Surrogate-model predictions

Within surrogate r2SCAN+rVV10, Ni₂Si(001) [Pnma] on ZnAl₂S₄(110) [Fd3̄m] (remark: this method failed a lab check: work of separation) is found to have an interfacial work of separation of 1.4 J/m2. SrSn₂As₂(0001) [R3̄m] on Ti₅Al₂C₃(0001) [R3̄m] was studied in surrogate r2SCAN+rVV10, where its interfacial work of separation equals 2 J/m2. Ag(100) [Fm3̄m] on YCu₅(101̄0) [P6/mmm] was studied in surrogate r2SCAN+rVV10, where its interfacial work of separation equals 2.3 J/m2. Within surrogate r2SCAN+rVV10, TaSb₂(001) [C2/m] on HfSi(001) [Pnma] is found to have an interfacial work of separation of 2.7 J/m2. DyH₂(111) [Fm3̄m] on MnTe(0001) [P6₃/mmc] was studied in surrogate r2SCAN+rVV10 (remark: this method failed a lab check: work of separation), where its interfacial work of separation equals 0.9 J/m2. P213 RhSi(100) on Fm-3m K2PdCl6(100) was studied in surrogate r2SCAN+rVV10 (remark: this method failed a lab check: work of separation), where its interfacial work of separation equals 1 J/m2. W(110) [Im3̄m] on MgV₂O₆(101̄) [C2/m] was studied in surrogate r2SCAN+rVV10 (remark: this method failed a lab check: work of separation), where its interfacial work of separation equals 2.3 J/m2. Within surrogate r2SCAN+rVV10, P63/mmc Ta3AlC2(0001) on C2/m Pt3Si(11-1) is found to have an interfacial work of separation of 4.9 J/m2.